Estimates, from a fitted model

For each compound: ML-estimated volume per atom [Å³]; ML-estimated Debye temperature [K]; ML-estimated formation enthalpy [eV/at.]
C₃Ca₆H₂O₁₃ is 11.92, 450, -2.60
H₆PtBrN₅O₇ (Cc, no. 9) is 12.03, 230, -0.24
BiAsPd₅ (Fd3̄m, no. 227) is 16.39, 210, -0.35
RbAl₇ is 22.1, 380, -0.04
Hf6Cu6H15S5N is 11.25, 340, -0.62
YGa₃Pd₂ is 17.25, 330, -0.80
Cu₂NiGe is 11.94, 320, -0.13
LaPSe is 24.5, 290, -1.70
CsLa2Br is 43.3, 120, -0.96
H4PtC6N2Cl2 is 13.77, 220, -0.03
Gd₂Te₄Hg is 33.1, 150, -1.19
Eu2Pd2Ge is 22.7, 200, -0.87
EuMn2S5 is 19.84, 290, -1.21
Ba₅Mn₂In₄O₂ is 29.1, 180, -1.10
YbF is 17.66, 260, -3.02
Rb₂KMnF₆ is 17.21, 280, -3.01
La2EuGa2BrO7 is 15.27, 350, -3.06
P21/c CdAs4 is 23.9, 220, -0.05
CsIn₂Ag₃Se₅ is 27.9, 160, -0.57
Cu0.1Fe0.9Sc2O4 is 11.95, 560, -3.19
NbH₄Ru₂O₂F₄ is 10.67, 330, -1.62
Na₃AlAs₂ is 24.2, 270, -0.63
Ag₂ReF₃Cl₃O₅ is 17.57, 150, -0.86
Sr₄B₂O₇ (Aea2, no. 41) is 14.16, 340, -3.19
BPPt₃ is 13.62, 210, -0.36
H₄C₆SeBr₂B₂ is 14.69, 190, -0.10
Rb₂CaF₄ is 19.65, 290, -3.49
Ca₃Dy₄O₉ is 14.56, 410, -3.64
Sr2MnCr2As6 is 21.3, 240, -0.66
CsCeTe₂ is 42.2, 140, -1.66
La₄CdRh is 30.3, 160, -0.44
Ti₂Cu₂As₂S₁₁ (Pnma, no. 62) is 20.5, 280, -0.61